Machine-learning estimates, not calculations

Formula & Method & Remark & Interfacial work of separation [J m-2] \\
\hline
Im-3m Li(100) on Pnma PtSi(100) & estimated r2SCAN+rVV10 & - & 2.52 \\
Ru(0001) on fluorite-structured PbF$_2$(110) & estimated r2SCAN+rVV10 & this method failed a lab check: a work of adhesion's change between two substrates & 0.93 \\
ScGe(111)/Yb(111) & estimated r2SCAN+rVV10 & - & 1.85 \\
CoB(110)/MoSi$_2$(110) & estimated r2SCAN+rVV10 & - & 4.18 \\
CuAu(101) on scheelite-structured PbWO$_4$(001) & estimated r2SCAN+rVV10 & this method failed a lab check: a work of adhesion's change between two substrates & 0.63 \\
Im-3m Mo(100) on P63/mmc Cd(10-10) & estimated r2SCAN+rVV10 & - & 2.92 \\
CaTi$_2$O$_4$(001)/CoPt(001) & estimated r2SCAN+rVV10 & - & 2.79 \\
CuTe(001)/rhombohedral GeTe(11$\bar{2}$0) & estimated r2SCAN+rVV10 & this method failed a lab check: work of separation & 0.32 \\